Calculated results with some random noise added

crystal & space group & system & theory & result \\
\hline
Al2O3 & C2/m & Pd in interstitial configuration carrying total charge 0, θ-phase & approximate r2SCAN & diffusion barrier (along [0 1 0]) 0.64 eV \\
ZrO2 & P21/c & Ru migration by the interstitial mechanism, monoclinic, charge +4, unpaired electrons: 2 & approximate HSE06 & migration barrier (along [1 0 1]) 2.9 eV \\